A fitted model's guesses for real and hypothetical materials (not simulated directly):

| Crystal | Method | Remark | Work of separation W_sep [J m-2] |
|---|---|---|---|
| iron(110) in contact with SnO2-terminated barium stannate (001) | ML-r2SCAN+rVV10 | this method failed a lab check | 2.33 |
| gold(111) in contact with aluminum nitride (10−10) | ML-r2SCAN+rVV10 | this method failed a lab check | 1.82 |
| rhodium(001) in contact with molybdenum diboride (01−12) | ML-r2SCAN+rVV10 | this method failed a lab check | 4.71 |
| Cu3Au(111) in contact with baddeleyite-type hafnium oxide (−111) | ML-r2SCAN+rVV10 | this method failed a lab check | 0.94 |